Machine-learning estimates for possibly hypothetical materials (not simulated directly).

[ML-r2SCAN, quasi-harmonic to first order] Sc3Co5B2 (P4/mbm): mean linear thermal expansion at 300 K by r2SCAN = 9 10⁻⁶/K
[ML-r2SCAN] tetragonal YSe (P422): mean linear thermal expansion at 300 K = 12 ppm/K
[ML-r2SCAN, quasi-harmonic to first order] hexagonal W3SnB8 (P6/mmm): mean linear thermal expansion at 300 K by r2SCAN = 6 10⁻⁶/K
[ML-r2SCAN, quasi-harmonic to first order] rhombohedral CuGaO2 (R-3m): mean linear thermal expansion at 300 K by r2SCAN = 7 10⁻⁶/K